Estimated by a model fitted to DFT

formula, symmetry, case, method, migration barrier [eV]
MgO, -, "Sb_i migration, triply positive", estimated r²SCAN, 2.17
orthorhombic HfO2, Pca21, "O-vacancy-assisted migration of O-site Se, polar orthorhombic, net charge 0", surrogate HSE06, 3.1
tetragonal SnO, P4/nmm, "Ta_i migration, tetragonal, doubly positive", ML-r²SCAN, 1.13
ZnO, P63mc, "Ru migration by the interstitial mechanism, wurtzite, charge +2", ML-r²SCAN, 1.46
ZnTe, -, "Zn-vacancy-assisted migration of Zn-site W, doubly positive", ML-HSE06, 1.85
WSe2, P63/mmc, "Zr migration by the interstitial mechanism, bulk 2H, charge +1", ML-estimated HSE06, 1.75
GaN, -, "Zr_i migration, net charge 0", surrogate r²SCAN, 1.67
rhombohedral YOF, R-3m, "Fe_i migration, rhombohedral, doubly positive", ML-predicted HSE06, 1.55
cubic CaF2, Fm-3m, "Sn_i migration, fluorite-type, doubly positive", ML-estimated r²SCAN, 1.84
AlN, -, "P_i migration, net charge +5", ML-predicted HSE06, 3.03
orthorhombic YF3, Pnma, "Cr_i migration, orthorhombic, singly positive", ML-estimated r²SCAN, 1.29
Ge, -, "interstitial vanadium diffusion, triply positive", estimated r²SCAN, 0.94
InGaAs2, P-4m2, "B migration by the interstitial mechanism, ordered zinc-blende, charge +3", ML-predicted r²SCAN, 1.2
GaSb, -, "Pt_i migration, doubly positive", ML-predicted r²SCAN, 0.75
tetragonal GeO2, P42/mnm, "Co_i migration, rutile, triply positive", ML-predicted r²SCAN, 2.13
cubic Y3Al5O12, Ia-3d, "Cu_i migration, garnet, net charge 0", surrogate r²SCAN, 0.31